Estimated by a model fitted to DFT

beta-Ga2O3 (C2/m), nearest-neighbor pair of yttrium on the gallium site and magnesium in place of one gallium atom by ML-HSE06 → binding energy in the neutral charge state 0.1 eV
α-Al2O3, Zr substituting for Al next to interstitial C by ML-HSE06 → neutral binding energy 2.73 eV
alpha-quartz SiO2, O vacancy with Fe occupying one Si site as its nearest neighbour by ML-predicted HSE06 → fixed-charge binding energy (q = -1) 0.73 eV
ZrO2 (P42/nmc), Se_O–V_O complex in charge state +2, tetragonal by ML-HSE06 → long-range migration barrier 1.84 eV
bulk hexagonal BN, Hf-on-B substitution paired with the Mg_B substitutional defect at nearest-neighbour distance by ML-estimated HSE06 → energy gain upon Hf_B(0) + Mg_B(-1) → Hf_B–Mg_B(-1) 0.96 eV
rhombohedral LaAlO3 (R-3c), substitutional Li on the Al sublattice beside Ge substituting for Al by ML-estimated HSE06 (remark: shallow levels aren't counted) → +1/-1 level, VBM-referenced 0.78 eV
4H-SiC, first-neighbour pair formed by the Cl interstitial and the Si vacancy by ML-HSE06 → binding energy of the 0 complex 3.93 eV
wurtzite ZnO (P63mc), complex of C on the O site and Ge at a Zn site by surrogate HSE06 → binding energy associated with C_O(-1) + Ge_Zn(+1) → C_O–Ge_Zn(0) 2.11 eV
SiGe, ordered as zinc blende (the real alloy is random), Na on Si's site next to Zn on Si's site by ML-predicted HSE06 → energy released by the reaction Na_Si(0) + Zn_Si(-1) → Na_Si–Zn_Si(-1) 0.5 eV
zinc-blende AlAs (F-43m), Mg_Al substitution next to an extra, interstitial oxygen atom by surrogate HSE06 → complex binding energy with E_F at the valence band's top 0.21 eV
cubic Y2O3 (Ia-3), P on O's site next to Sr on Y's site by ML-estimated HSE06 → pair binding energy for a Fermi level at the conduction band's bottom -0.23 eV
SnO (P4/nmm), 0 state of C(O) diffusing via V(O), tetragonal by surrogate HSE06 → migration barrier 1.53 eV
bixbyite In2O3, Nb in interstitial configuration in the +2 charge state by ML-HSE06 → migration energy 1.82 eV
GaSb (F-43m), diffusing W interstitials with charge +2, zinc-blende by ML-predicted r2SCAN → migration barrier 1.1 eV
elemental silicon, Si vacancy paired with a vanadium interstitial defect by ML-HSE06 (remark: shallow levels aren't counted) → (-/0) level relative to the valence band maximum 0.76 eV
wurtzite AlN (P63mc), C atom occupying a N site paired with a Sn atom occupying an Al site by estimated HSE06 → complex binding energy with E_F at the valence band's top -0.84 eV
HfZrO4 (Pc), P_Zr-Sr_Hf pair, an ordered alloy by estimated HSE06 (remark: shallow levels aren't counted) → -1/-3 level below the conduction band minimum 0.87 eV
CaF2 (Fm-3m), mobile interstitial La in charge state +3, fluorite-type by estimated r2SCAN → activation energy for migration 3.03 eV
monoclinic HfO2, N at an O site beside B at a Hf site by surrogate HSE06 → charge-conserving binding energy for B_Hf(-1) + N_O(-1) → B_Hf–N_O(-2) 0.13 eV
zinc-blende ZnTe, Br at a site normally held by Te next to substitutional S on the Te site by surrogate HSE06 → binding energy (positive if they attract) (Br_Te(+1) + S_Te(0) → Br_Te–S_Te(+1)) 0.14 eV
HfSiO4 (I41/amd), P occupying one Si site and a single K atom replacing Si on neighbouring sites by ML-estimated HSE06 (remark: shallow levels aren't counted) → transition level for -1/-2 relative to the VBM 2.66 eV
rock-salt MgO, interstitial Nb atom, q = +5 by surrogate HSE06 → migration enthalpy 3.54 eV
beta-Si3N4 (P63/m), Ge_Si-Li_Si pair by ML-predicted HSE06 → binding energy at E_F = the valence band's top 0.14 eV
InGaZnO4 (P2/m), complex of Ba at a site normally held by In and a single Ca atom replacing In at nearest-neighbour separation, an ordered alloy by ML-HSE06 (remark: shallow levels aren't counted) → E_C − ε(0/-1) 2.11 eV